# Estimates from a network trained on simulations (not simulated directly)

Formula	Theory	Remark	Effective work function [eV]
a-ZrO2 with a Ni3Ru overlayer	ML-r²SCAN	a learned potential made the glass; this method failed a lab check	4.41
a-HfO2 with an Au3Co overlayer	ML-r²SCAN	a learned potential made the glass; this method failed a lab check	4.72
Ta3Sb on amorphous Al2O3 with 4.5 O/nm² between them	ML-r²SCAN	a learned potential made the glass; this method failed a lab check	4.39
a-HfO2 with an Y3Nb overlayer	ML-r²SCAN	a learned potential made the glass; this method failed a lab check	3.29
a-ZrO2 with a crystalline TaW overlayer	ML-r²SCAN	a learned potential made the glass; this method failed a lab check	3.79
crystalline Mn on amorphous Al2O3	ML-r²SCAN	a learned potential made the glass; this method failed a lab check	4.35
a-SiO2 with a Re3Al overlayer	ML-r²SCAN	a learned potential made the glass; this method failed a lab check	4.08
a-Al2O3 with a crystalline Ag3Mo overlayer	ML-r²SCAN	a learned potential made the glass; this method failed a lab check	4.29
CuTc on amorphous HfO2 with 7 O/nm² between them	ML-r²SCAN	a learned potential made the glass; this method failed a lab check	5.14
a-HfSiO4 with a Hf3Ta overlayer	ML-r²SCAN	a learned potential made the glass; this method failed a lab check	3.94
a-ZrO2 with a crystalline Ti3SbN4 overlayer	ML-r²SCAN	a learned potential made the glass; this method failed a lab check	3.86
a-HfO2 with a RhNb overlayer	ML-r²SCAN	a learned potential made the glass; this method failed a lab check	3.95
a-ZrO2 with a Ni3Ta overlayer	ML-r²SCAN	a learned potential made the glass; this method failed a lab check	4.21
Sb3Hf on amorphous HfSiO4	ML-r²SCAN	a learned potential made the glass; this method failed a lab check	4.53
a-ZrO2 with a crystalline Ir3Cu overlayer, with 2 interfacial O atoms per nm²	ML-r²SCAN	a learned potential made the glass; this method failed a lab check	5.13
a-ZrO2 with a largely disordered Pb3Ti overlayer, with 4.5 interfacial O atoms per nm²	ML-r²SCAN	a learned potential made the glass; this method failed a lab check	4.04
a-Al2O3 with a Cr3Mo overlayer	ML-r²SCAN	a learned potential made the glass; this method failed a lab check	4.03
Ta3Sr on amorphous Al2O3	ML-r²SCAN	a learned potential made the glass; this method failed a lab check	3.26
a-Al2O3 with a crystalline Hf3TcC4 overlayer, with 2 interfacial O atoms per nm²	ML-r²SCAN	a learned potential made the glass; this method failed a lab check	4.38
a-HfO2 with a Tl3Mn overlayer	ML-r²SCAN	a learned potential made the glass; this method failed a lab check	3.86
a-ZrO2 with a crystalline NiV overlayer, with 2 interfacial O atoms per nm²	ML-r²SCAN	a learned potential made the glass; this method failed a lab check	4.00
a-ZrO2 with a WZr overlayer	ML-r²SCAN	a learned potential made the glass; this method failed a lab check	3.73
a-HfSiO4 with a crystalline NbAlN2 overlayer	ML-r²SCAN	a learned potential made the glass; this method failed a lab check	4.27
Nb3Ba on amorphous HfO2	ML-r²SCAN	a learned potential made the glass; this method failed a lab check	3.27
a-ZrO2 with a Sc3Pt overlayer, with 4.5 interfacial O atoms per nm²	ML-r²SCAN	a learned potential made the glass; this method failed a lab check	3.50
a-Al2O3 with a Cr3Ta overlayer, with 4.5 interfacial O atoms per nm²	ML-r²SCAN	a learned potential made the glass; this method failed a lab check	4.32
Zn3Ti on amorphous ZrO2	ML-r²SCAN	a learned potential made the glass; this method failed a lab check	3.85
a-ZrO2 with a crystalline Mo3Lu overlayer	ML-r²SCAN	a learned potential made the glass; this method failed a lab check	3.66
crystalline OsTiN2 on amorphous Al2O3	ML-r²SCAN	a learned potential made the glass; this method failed a lab check	4.28
largely disordered Sc3Ni on amorphous Al2O3 with 4.5 O/nm² between them	ML-r²SCAN	a learned potential made the glass; this method failed a lab check	3.27
a-HfO2 with a crystalline Ti3Y overlayer, with 4.5 interfacial O atoms per nm²	ML-r²SCAN	a learned potential made the glass; this method failed a lab check	3.41
a-HfO2 with a FeZn overlayer	ML-r²SCAN	a learned potential made the glass; this method failed a lab check	3.77